Estimates for ideal, clean interfaces

Pm-3m Na3OCl(110) on Cc Cu2GeSe3(010) by ML-r²SCAN+rVV10 → work of separation 0.8 J/m2
Ti$_{2}$AlC (0001)/K$_{3}$Bi (0001) interface by ML-r²SCAN+rVV10 (remark: this method failed a lab check: work of separation) → work of separation 0.7 J/m2
Li$_{3}$P (0001)/SbI$_{3}$ (0001) interface by ML-r²SCAN+rVV10 → work of separation 0.5 J/m2
P42/mnm MnO2(100) on I-42d CuInTe2(001) by ML-r²SCAN+rVV10 → work of separation 0.9 J/m2